Rough figures, taken from calculations and perturbed at random

approximate HSE06 run on 4H-SiC, N_Si + V_Si complex with charge +1 (remark: In r2SCAN a form with the empty site further from the guest, or the host further rearranged, lies up to 0.9 eV below the lowest compact form; In r2SCAN the search met a form with two or more host atoms on other elements' sites, 7.3 eV under the path's top; The program warned of excitonic_instability at the lowest form or on the highest hop, so an electronic state may not be the lowest; At the highest saddle the closed shell isn't the lowest electronic state) finished: diffusion barrier (within the (0 0 1) plane) = 7.76 eV